Predictions of a model fitted to DFT for known or invented materials:

Task: estimate the ML-r2SCAN meta-GGA result for TaPt3 on diamond(001).
Answer: γ_int 4.55 J/m^2